Output of a DFT surrogate for possibly hypothetical materials

ruthenium metal (space group P6₃/mmc), isolated Pt impurity; ML-DFT-r2SCAN; enthalpy of solution from the pure element 0.10 eV
strontium (space group P6₃/mmc), isolated Co impurity; ML-DFT-r2SCAN; enthalpy of solution from the pure element 1.45 eV
terbium metal (space group P6₃/mmc), isolated Si impurity; ML-DFT-r2SCAN; enthalpy of solution from the pure element -1.10 eV
elemental antimony (space group R3̄m), isolated Ca impurity; ML-r2SCAN+rVV10; enthalpy of solution from the pure element -1.09 eV
metallic rhodium, isolated Ge impurity; ML-DFT-r2SCAN; enthalpy of solution from the pure element -0.80 eV
tantalum metal (space group Im3̄m), isolated Ni impurity; ML-DFT-r2SCAN; enthalpy of solution from the pure element 0.19 eV
hafnium metal (space group P6₃/mmc), isolated Ga impurity; ML-DFT-r2SCAN; enthalpy of solution from the pure element -0.61 eV
Pt (space group Fm-3m), dilute Pd solute; ML-DFT-r2SCAN; enthalpy of solution from the pure element -0.21 eV
iridium (space group Fm3̄m), isolated S impurity; ML-DFT-r2SCAN; enthalpy of solution from the pure element 2.83 eV
palladium, isolated Ir impurity; ML-DFT-r2SCAN; enthalpy of solution from the pure element 0.46 eV
tellurium (space group Im3̄m), isolated Pd impurity; ML-DFT-r2SCAN; enthalpy of solution from the pure element -0.69 eV